Surrogate-model predictions

P4/mmm PdHg(111) on Pm-3n Cr3Si(100)
functional: ML-estimated r2SCAN+rVV10
work of separation: 3.18 J/m²

α-Al(100)/rhombohedral HgIn(11-20) junction
functional: ML-estimated r2SCAN+rVV10
work of separation: 1.36 J/m²

cubic Ir(100)/cubic Na2S(111) junction
functional: ML-estimated r2SCAN+rVV10
remark: this method failed a lab check: work of separation
work of separation: 0.77 J/m²

cubic PdCu3(111)/cubic CdSe(100) junction
functional: ML-estimated r2SCAN+rVV10
remark: this method failed a lab check: work of separation
work of separation: 1.58 J/m²

cubic BP(100)/half-Heusler ThNiSn(100) junction
functional: ML-estimated r2SCAN+rVV10
work of separation: 2.85 J/m²

P63/mmc Li3As(0001) on P21/c TaON(100)
functional: ML-estimated r2SCAN+rVV10
work of separation: 1.07 J/m²

La(001)/TiSi-terminated Ti5Si3(10−11) (Mn5Si3 type)
functional: ML-estimated r2SCAN+rVV10
remark: this method has passed no lab check, and failed one on pairs that react
work of separation: 2.62 J/m²

cubic LaN(100)/trigonal Sm2O2S(01-11) junction
functional: ML-estimated r2SCAN+rVV10
work of separation: 1.03 J/m²

tetragonal CrO2(100)/orthorhombic LaOS(201) junction
functional: ML-estimated r2SCAN+rVV10
remark: this method failed a lab check: work of separation
work of separation: 1.58 J/m²

Pd(001) on NiSi(111) (MnP structure)
functional: ML-estimated r2SCAN+rVV10
remark: this method has passed no lab check, and failed one on pairs that react
work of separation: 4.1 J/m²

monoclinic CoGe(100)/NiAs-type RhTe(10-11) junction
functional: ML-estimated r2SCAN+rVV10
work of separation: 2.18 J/m²

tetragonal HfH2(101)/wurtz-stannite AgCd2GaS4(110) junction
functional: ML-estimated r2SCAN+rVV10
remark: this method failed a lab check: work of separation
work of separation: 0.92 J/m²